{"compound": "PbHf0.25Sn0.75O3/LaSc0.5In0.5O3 (substrate: LaSc0.25In0.75O3(001))", "method": "an ML model of a dielectric-dependent hybrid + SOC", "remark": "this method failed a lab check", "electron barrier from the first layer into the second [eV]": 2.33}
{"compound": "Ti2Ru3As2(10-17) surface", "space_group": "R3m, no. 160", "method": "ML-r2SCAN+rVV10", "ionization energy [eV]": 4.21}